Neural-network predictions for known or invented materials:

Sn(100)/1L Bi2Te3 contact / ML-r2SCAN+rVV10 with HSE06 band edges (remark: this method failed a lab check) / Ec − EF at the interface: -0.65 eV
monolayer MoSi2N4 on Sb(01-12) / ML-r2SCAN+rVV10 with HSE06 band edges (remark: this method failed a lab check) / Ec − EF at the interface: 0.47 eV
Pt(110)/1L arsenene contact / ML-r2SCAN+rVV10 with HSE06 band edges (remark: this method failed a lab check) / Ec − EF at the interface: 0.88 eV
VSe2/1L MoS2 contact / ML-r2SCAN+rVV10 with HSE06 band edges (remark: this method failed a lab check) / Ec − EF at the interface: 0.99 eV
1T-TaSe2/1L BiOI contact / ML-r2SCAN+rVV10 with HSE06 band edges (remark: this method failed a lab check) / Ec − EF at the interface: 0.20 eV
Ir(100)/1L WSSe (S side down) contact / ML-r2SCAN+rVV10 with HSE06 band edges (remark: this method failed a lab check) / Ec − EF at the interface: 0.80 eV
ZrSiSe/1L PbI2 contact / ML-r2SCAN+rVV10 with HSE06 band edges (remark: this method failed a lab check) / Ec − EF at the interface: 0.70 eV
ZrSiS/1L MoS2 contact / ML-r2SCAN+rVV10 with HSE06 band edges (remark: this method failed a lab check) / Ec − EF at the interface: 0.74 eV
Pt(100)/1L MoSi2N4 contact / ML-r2SCAN+rVV10 with HSE06 band edges (remark: this method failed a lab check) / Ec − EF at the interface: 1.31 eV
monolayer Bi2Se3 on NbS2 / ML-r2SCAN+rVV10 with HSE06 band edges (remark: this method failed a lab check) / Ec − EF at the interface: 0.52 eV
Cu(111)/1L SnSe contact / ML-r2SCAN+rVV10 with HSE06 band edges (remark: this method failed a lab check) / Ec − EF at the interface: 0.71 eV
Zn(0001)/1L Bi2Te3 contact / ML-r2SCAN+rVV10 with HSE06 band edges (remark: this method failed a lab check) / Ec − EF at the interface: -0.67 eV